Estimates for ideal, clean interfaces

Task: estimate the estimated r²SCAN+rVV10 result for loellingite FeAs₂(010) deposited on rhombohedral Ga₂O₃(0001).
Answer: work of separation 0.51 J/m²

Task: estimate the estimated r²SCAN+rVV10 result for I4/mcm Zr2Ni(211) on Im-3 IrSb3(110) (remark: this method failed a lab check: work of separation).
Answer: work of separation 3.15 J/m²

Q: What does estimated r²SCAN+rVV10 give for 3C-Ag(100) deposited on orthorhombic GeS(100) (remark: this method failed a lab check: work of separation)?
A: The work of separation is 0.97 J/m².

Task: estimate the estimated r²SCAN+rVV10 result for P63/mmc Co(0001) on P63/mmc Ti(0001).
Answer: work of separation 5.15 J/m²

Q: What does estimated r²SCAN+rVV10 give for B1 LiF(100) deposited on orthorhombic In₄Se₃(100)?
A: The work of separation is 0.33 J/m².

Q: What does estimated r²SCAN+rVV10 give for cubic C(100) deposited on trigonal MgCl₂(0001)?
A: The work of separation is 0.29 J/m².

Q: What does estimated r²SCAN+rVV10 give for NaCl-type NdN(100) deposited on orthorhombic Sn₂S₃(001)?
A: The work of separation is 0.88 J/m².

Task: estimate the estimated r²SCAN+rVV10 result for hexagonal AlB₂(0001) deposited on hexagonal LaGa₂(0001).
Answer: work of separation 3.22 J/m²

Task: estimate the estimated r²SCAN+rVV10 result for CrSi2-type TaGe₂(10-11) deposited on tetragonal YB₄(100).
Answer: work of separation 2.32 J/m²

Task: estimate the estimated r²SCAN+rVV10 result for trigonal SrZn₂As₂(0001) deposited on K2NiF4-type Ba₂ZrS₄(001).
Answer: work of separation 0.73 J/m²

Q: What does estimated r²SCAN+rVV10 give for orthorhombic YGe(010) deposited on tetragonal PdHg(101)?
A: The work of separation is 2.15 J/m².

Task: estimate the estimated r²SCAN+rVV10 result for tetragonal FePt(001) deposited on orthorhombic HfSi₂(021).
Answer: work of separation 4.3 J/m²

Task: estimate the estimated r²SCAN+rVV10 result for hexagonal WS₂(0001) deposited on orthorhombic CaSnO₃(100).
Answer: work of separation 0.36 J/m²

Task: estimate the estimated r²SCAN+rVV10 result for cubic ZrRu(111) deposited on ε-Ni₃N(0001).
Answer: work of separation 4.46 J/m²

Q: What does estimated r²SCAN+rVV10 give for α-Ti₃SiC₂(0001) deposited on orthorhombic LaRh(001)?
A: The work of separation is 3.31 J/m².

Task: estimate the estimated r²SCAN+rVV10 result for P42/mnm GeO2(101) on P4bm Ba2TiSi2O8(100).
Answer: work of separation 1.12 J/m²

Q: What does estimated r²SCAN+rVV10 give for orthorhombic Cu₂ZnSiS₄(010) deposited on trigonal CaZn₂P₂(0001)?
A: The work of separation is 0.6 J/m².

Q: What does estimated r²SCAN+rVV10 give for tetragonal CuInS₂(110) deposited on cubic LaAlO₃(110)?
A: The work of separation is 1.3 J/m².

Q: What does estimated r²SCAN+rVV10 give for I4/mcm TlInSe2(100) on I4/mmm Sr4P2O(110)?
A: The work of separation is 0.46 J/m².

Task: estimate the estimated r²SCAN+rVV10 result for Pa-3 PdAs2(110) on R-3c GaF3(10-14) (remark: this method failed a lab check: work of separation).
Answer: work of separation 0.76 J/m²

Task: estimate the estimated r²SCAN+rVV10 result for hexagonal Co(0001) deposited on hexagonal NaO(0001) (remark: this method failed a lab check: work of separation).
Answer: work of separation 1.66 J/m²

Q: What does estimated r²SCAN+rVV10 give for face-centered cubic Pt(110) deposited on cubic LaSe(100)?
A: The work of separation is 3.15 J/m².

Q: What does estimated r²SCAN+rVV10 give for Pbam Y4C5(100) on Cmce LaOS(110) (remark: this method failed a lab check: work of separation)?
A: The work of separation is 1.92 J/m².

Task: estimate the estimated r²SCAN+rVV10 result for Pnma Ni3B(011) on Pm-3n Nb3Pt(100).
Answer: work of separation 4.99 J/m²